Surrogate-model predictions for materials that may not exist (not first-principles results).

[ML-r2SCAN meta-GGA] Hf3VN (P-1): interband ε2 (2 eV) = 20.9
[ML-r2SCAN meta-GGA] Ba2ScAl5SnIr2 (P-31m): interband ε2 (2 eV) = 14.7
[ML-r²SCAN+rVV10] BaYAg2Sb2 (P-3m1): interband ε2 (2 eV) = 18.7
[ML-r2SCAN meta-GGA] Ca2Rh3Ge (R-3m): interband ε2 (2 eV) = 19.8
[ML-r2SCAN meta-GGA] Li2LuCu2Te4 (R-3m): interband ε2 (2 eV) = 1.17
[ML-r2SCAN meta-GGA] Zr12Ti8Nb10Al3Ni3 (P-6m2): interband ε2 (2 eV) = 24.7
[ML-r2SCAN meta-GGA] CuPtSe2 (R-3m): interband ε2 (2 eV) = 15.1
[ML-r2SCAN meta-GGA] MnCo3AgAu5 (Pmc2_1): interband ε2 (2 eV) = 17.3
[ML-r2SCAN meta-GGA] ScMg2Co9 (R-3m): interband ε2 (2 eV) = 19.1
[ML-r2SCAN meta-GGA] NbNiRuPt (Pmmm): interband ε2 (2 eV) = 48.8
[ML-r2SCAN meta-GGA] CaFe2Au4 (I4/mmm): interband ε2 (2 eV) = 18.3
[ML-r²SCAN+rVV10] InSnPt2 (R-3m): interband ε2 (2 eV) = 12.6